The numbers that follow are not calculations or measurements: all are machine-learned estimates of what the specified method would give. Some random noise has been added.

Question: For the Sc(0001)/bixbyite-type In2O3(110) interface with an amount of Cl equivalent to 0.33 ML (remark: this method failed a lab check: a work of adhesion's change between two substrates), what is the interfacial work of separation in ML-estimated r2SCAN+rVV10? Answer: about 5.2 J m-2.
Within ML-estimated r2SCAN+rVV10, the work of separation for Bi(0001) on Al-terminated V2AlC(0001) with 2.6e14 Cr atoms per square centimetre between them (remark: this method has passed no lab check, and failed one on pairs that react) comes to about 1.2 J m-2.
The ML-estimated r2SCAN+rVV10 result for the relaxed interfacial work of separation of an interface holding a sheet density of 1.1e15 P atoms per cm² between Cd(0001) and MoSi2(110) (remark: this method has passed no lab check, and failed one on pairs that react) is 0.6 J m-2.
Entry for an overlayer of Os(0001) on B-terminated TiB2(0001) with O at a dose of 5.4e14 cm^-2 at the buried interface (remark: not checked against measurements): ML-estimated r2SCAN work of separation = about 0.9 J m-2.
For a layer of Ru(0001) on a substrate of Al2SiO5(001) with N at 0.30 monolayer coverage sandwiched between them (remark: this method failed a lab check: a work of adhesion's change between two substrates), the ML-estimated r2SCAN+rVV10 relaxed work of separation (impurity left on the energetically preferred surface) is 1.2 J m-2.
The ML-estimated r2SCAN+rVV10 result for the work of adhesion (energy per area to part the interface into relaxed surfaces, leaving the impurity where the energy is lower) of an overlayer of NiAl(110) on TiB(210) with N at an areal density of 10.2 nm^-2 at the buried interface (remark: this method has passed no lab check, and failed one on pairs that react) is about 1.80 J m-2.
With ML-estimated r2SCAN+rVV10, the work of separation for a layer of Al3Sc(111) on a substrate of B-terminated HfB2(0001) with 1.3e15 atoms/cm² of H sandwiched between them (remark: this method has passed no lab check, and failed one on pairs that react) is 1.08 J m-2.
The ML-estimated r2SCAN+rVV10 number for the relaxed separation work of Co(0001) on quartz-type SiO2(0001) with Mn at 0.15 monolayer coverage trapped beneath the film (remark: this method failed a lab check: a work of adhesion's change between two substrates) is 0.6 J m-2.
The separation energy per unit area (after relaxation, impurity kept on the side that minimizes the energy) that ML-estimated r2SCAN assigns to an overlayer of Pt3Sn(111) on TiC(001) with S at a dose of 1.1e15 cm^-2 at the buried interface (remark: not checked against measurements) is 0.39 J m-2.
The ML-estimated r2SCAN work of separation (relaxed separated slabs minus the joined interface, per unit area, with the impurity on its preferred side) for a film of Sn(100) on Ta2O5(100) with Cl impurities at 5.6e14 cm⁻² at the interface (remark: not checked against measurements) is 0.2 J m-2.
With the ML-estimated r2SCAN+rVV10 functional, the relaxed work of separation (cost per unit area of detaching the film, with the impurity on the more favourable face) for a film of CuAu(101) on rock salt-type TaN(110) with F at a dose of 8.6e14 cm^-2 at the interface (remark: this method has passed no lab check, and failed one on pairs that react) works out to 0.4 J m-2.
[ML-estimated r2SCAN] The relaxed separation energy per unit area for the Ag(111)/LaInO3(010) interface with 4.9e14 N atoms per square centimetre (remark: not checked against measurements) is 0.7 J m-2.
The ML-estimated r2SCAN+rVV10 data give the relaxed work of separation for an overlayer of Pt(111) on PbF2(111) with 0.44 ML of Mg at the buried interface (remark: this method failed a lab check: a work of adhesion's change between two substrates) as 2.16 J m-2.
For a layer of Nb(110) on a substrate of MgTiO3(10-14) with P at a dose of 9.3e14 cm^-2 sandwiched between them (remark: this method failed a lab check: a work of adhesion's change between two substrates), the interfacial work of separation (both surfaces relaxed, impurity retained by the one that binds it more strongly) expected from ML-estimated r2SCAN+rVV10 is 0.6 J m-2.
